Formula & Space group & Functional & Shear modulus G [GPa] \\
\hline
SmAl2C2 & No. 164 & ML-r²SCAN & 123 \\